Machine-learning estimates, not calculations

We ran ML-estimated r2SCAN+rVV10 on trigonal CaMg2As2(0001)/trigonal CaO2H2(0001) and found that its ideal work of separation (W_sep) is 0.7 J/m2.

We ran ML-estimated r2SCAN+rVV10 on rhombohedral Bi3Se4(0001)/MoSi2-type OsAl2(001) (remark: this method failed a lab check: work of separation) and found that its ideal work of separation (W_sep) is 1.53 J/m2.

When Cmce KO(110) on Pnma LaInO3(100) is calculated with ML-estimated r2SCAN+rVV10, the ideal work of separation (W_sep) is 0.88 J/m2.

We ran ML-estimated r2SCAN+rVV10 on fcc copper(100)/tetragonal lutetium orthovanadate (110) (remark: this method failed a lab check: work of separation) and found that its ideal work of separation (W_sep) is 0.86 J/m2.